Q: What does ML-r2SCAN+rVV10 give for AlSr11P9 (Iba2, No. 45)?
A: The elastic constant (C11) is 98 GPa.

Q: What does ML-HSE06 give for K2ThAs2O8 (P2_1/c, No. 14)?
A: The predicted least direct gap with spin-orbit coupling is 6.1 eV.

Q: What does ML-r2SCAN+rVV10 shifted to the HSE06 gap give for Rb2SrThSe4 (C2/c)?
A: The direct absorption at 589 nm is 0 per μm.

Q: What does ML-r2SCAN give for Nb4Zn (I4/m, No. 87)?
A: The reflectance (450 nm) is 56 %.